Surrogate-model predictions

* zinc-blende GaAs, Sn on Ga's site next to interstitial Co: ML-HSE06 pair binding energy for a Fermi level at the valence band's top -0.41 eV
* monoclinic ZrO2, interstitial Co adjacent to substitutional In on the Zr site: ML-estimated HSE06 (remark: shallow levels aren't counted) position of the +2/+1 level above the VBM 1.43 eV
* wurtzite AlN, Zr substituting for Al directly beside Ta at a site normally held by Al: ML-HSE06 binding energy (attraction positive) for Ta_Al(+1) + Zr_Al(+1) → Ta_Al–Zr_Al(+2) -0.17 eV
* monoclinic HfO2, tellurium on the oxygen site beside a Mo_Hf substitution: ML-HSE06 (remark: shallow levels aren't counted) transition level above valence band (-1/-2) 5.29 eV
* 4H-SiC, single Sb atom replacing C and Ge occupying one Si site side by side: surrogate HSE06 (remark: shallow levels aren't counted) +2/+1 level below the conduction band minimum 3.14 eV
* Al2O3 [C2/m], migration of interstitial Cu, θ-phase, charge 0: ML-predicted r2SCAN activation energy for migration 0.12 eV
* zinc-blende SiGe, B substituting for Ge next to a Si_i interstitial, an ordered alloy: surrogate HSE06 binding energy of the neutral pair 1.41 eV
* Hf0.5Zr0.5O2 in hafnia's polar orthorhombic form, with Hf and Zr in alternate (001) planes, Li on Hf's site next to interstitial Fe: ML-predicted HSE06 binding energy with the Fermi level at mid-gap 2.03 eV